Neural-network predictions for possibly hypothetical materials:

ML-r²SCAN+rVV10 gives amorphous La75Ta25 oxide (remark: a learned potential made the glass) an avg. bond length of 2.38 Å.

ML-r²SCAN+rVV10 predicts that a-Te-Ge-Se-P (34 at.% Ge, 10 at.% Se and 9 at.% P, balance Te) (remark: a learned potential made the glass) has an avg. bond length of 2.59 Å.

ML-r²SCAN+rVV10 predicts that a-Al₂₅.₅Y₁₇Sr₄.₇O₂₁.₁N₃₁.₆ (remark: a learned potential made the glass) has an avg. bond length of 2.16 Å.

ML-r²SCAN+rVV10 predicts that amorphous bismuth tin indium aluminum oxide (Bi₀.₄₂Sn₀.₂₆In₀.₁₇Al₀.₁₅O₁.₆₃) (remark: a learned potential made the glass) has an avg. bond length of 2.14 Å.

ML-r²SCAN+rVV10 gives a-Al₂₀.₃Si₂₀.₃O₃₅.₆N₂₃.₇ (remark: a learned potential made the glass) an avg. bond length of 1.77 Å.

ML-DFT (r2SCAN) gives amorphous Co-Zr-C-Al alloy (18 at.% Zr, 4 at.% C and 3 at.% Al, balance Co) (remark: a learned potential made the glass) an avg. bond length of 2.62 Å.

ML-r²SCAN+rVV10 predicts that amorphous silicon barium boron oxide (Si₀.₅₉Ba₀.₂₈B₀.₁₃O₁.₆₅₅) (remark: a learned potential made the glass) has an avg. bond length of 2.12 Å.

ML-r²SCAN+rVV10 predicts that a-Hf-Pb-O (cation ratio Hf:Pb = 77:23) (remark: a learned potential made the glass) has an avg. bond length of 2.18 Å.